Q: What does ML-DD-RSH-CAM give for interstitial H in MgNb2O6 [Pbcn] (remark: further charges may be stable)?
A: The transition level below conduction band (+1/0) is 1.5 eV.

Q: What does ML-r2SCAN meta-GGA give for Pd6Ni3Ce [Pmmn]?
A: The largest atomic moment is 0.9 μB.